1. Y₃ZrN₄ in Cmmm, neutral N-site vacancy, nitrogen-rich environment: ML-DFT (r2SCAN) defect formation energy 4.30 eV
2. As in Fm-3m, neutral As vacancy, As-rich: ML-DFT (r2SCAN) defect formation energy 0.26 eV
3. LaOF in R-3m, neutral O vacancy, O-rich: ML-DFT (r2SCAN) defect formation energy 6.81 eV
4. Sc₂PN in P6₃/mmc, neutral Sc-site vacancy, scandium-rich environment: ML-DFT (r2SCAN) defect formation energy 5.79 eV
5. Ta10C7 in C2/m, neutral Ta vacancy, Ta-rich: ML-DFT (r2SCAN) defect formation energy 3.54 eV
6. Na₂AuSb in P6₃/m, neutral Sb-site vacancy, antimony-rich environment: ML-DFT (r2SCAN) defect formation energy 2.41 eV
7. SrLaAl₄Pd₁₀ in P2₁/m, neutral Pd-site vacancy, palladium-rich environment: ML-DFT (r2SCAN) defect formation energy 1.25 eV
8. Pb₃S₂F₂ in I2₁3, neutral S-site vacancy, sulfur-rich environment: ML-r2SCAN+rVV10 defect formation energy 2.67 eV
9. silica in Pbcn, neutral Si-site vacancy, silicon-rich environment: ML-DFT (r2SCAN) defect formation energy 14.82 eV
10. Ca₂NiO₄ in I4/mmm, neutral O-site vacancy, oxygen-rich environment: ML-r2SCAN+U defect formation energy 0.28 eV
11. BaLaCuTe₂S in Cmcm, neutral Te-site vacancy, tellurium-rich environment: ML-r2SCAN+rVV10 defect formation energy 3.53 eV
12. Mg₆Ir₂O₉ in P-31m, neutral O-site vacancy, oxygen-rich environment: ML-DFT (r2SCAN) defect formation energy 4.15 eV
13. Be₂W(CN)₈ in I4/mcm, neutral N-site vacancy, nitrogen-rich environment: ML-DFT (r2SCAN) defect formation energy 3.56 eV
14. ScTl₂Ag₂TeSe₅ in Cmc2₁, neutral Ag-site vacancy, silver-rich environment: ML-r2SCAN+rVV10 defect formation energy 0.84 eV
15. MgAsLiF6 in P-31c, neutral Mg vacancy, Mg-rich: ML-DFT (r2SCAN) defect formation energy 9.39 eV
16. Au₅CdAl₂ in Immm, neutral Cd-site vacancy, cadmium-rich environment: ML-r2SCAN+rVV10 defect formation energy 0.78 eV
17. SrPdGe in P2₁3, neutral Pd-site vacancy, palladium-rich environment: ML-DFT (r2SCAN) defect formation energy 2.05 eV
18. Ge₂Si₃Se₅ in C2, neutral Si-site vacancy, silicon-rich environment: ML-r2SCAN+rVV10 defect formation energy 1.05 eV
19. Ni₂Ge₃ in P4₁32, neutral Ge-site vacancy, germanium-rich environment: ML-DFT (r2SCAN) defect formation energy 0.30 eV
20. thorium monoarsenide in Pm-3m, neutral Th-site vacancy, thorium-rich environment: ML-DFT (r2SCAN) defect formation energy 1.85 eV
21. WMo₂GaB₃ in Cmcm, neutral Ga-site vacancy, gallium-rich environment: ML-DFT (r2SCAN) defect formation energy -0.02 eV
22. CrNi₃ in I4/mmm, neutral Cr-site vacancy, chromium-rich environment: ML-DFT (r2SCAN) defect formation energy 2.08 eV
23. CaSb2 in Ama2, neutral Ca vacancy, Ca-rich: ML-r2SCAN+rVV10 defect formation energy 3.44 eV
24. SnSi₃ in P-4m2, neutral Sn-site vacancy, tin-rich environment: ML-DFT (r2SCAN) defect formation energy 3.32 eV